Approximate values from a learned model for real and hypothetical materials

ML-r2SCAN+U+rVV10 run on triclinic CsPbBrCl2 (space group P-1) finished: hole effective mass along c = 0.47 m_e